# A fitted model's guesses for possibly hypothetical materials (not simulated directly)

ML-r2SCAN+rVV10 run on As12Sb18Se70 glass (remark: a learned potential made the glass) finished: formation energy = -0.06 eV per atom
ML-r2SCAN run on non-crystalline Ni35Zr65 (remark: a learned potential made the glass) finished: formation energy = -0.20 eV per atom